1. Fm3̄m NbN(100) contact on I4̄ Cu₂MgSnTe₄(100): ML-r2SCAN+rVV10 with HSE06 band edges (remark: this method failed a lab check) electron barrier 0.54 eV
2. monoclinic LiNa₂PaS₄ (P2/m, No. 10), (001) surface: ML-r2SCAN+rVV10 ionization energy 4.34 eV